Estimated by a model fitted to DFT

We ran ML-hybrid DFT (HSE06) on a tin-on-hafnium substitution complexed with a sodium interstitial defect in monoclinic HfO2 (P21/c) and found that its binding energy (positive if they attract) (Fermi level at mid-gap) is 0.19 eV.
We ran ML-hybrid DFT (HSE06) on a scandium-on-silicon substitution complexed with the zirconium self-interstitial in ZrSiO4 (I41/amd) and found that its binding energy (positive if they attract) (between neutral defects) is 5.61 eV.
We ran estimated hybrid DFT (HSE06) on a lithium-on-silicon substitution complexed with a tin-on-silicon substitution in alpha-quartz SiO2 and found that its binding energy (positive if they attract) (Fermi level at mid-gap) is 0.83 eV.
We ran surrogate hybrid DFT (HSE06) on an aluminum-on-zinc substitution complexed with a cobalt interstitial defect in sphalerite (ZnS) and found that its binding energy (positive if they attract) (Al_Zn(+1) + Co_i(+1) → Al_Zn–Co_i(+2)) is -0.44 eV.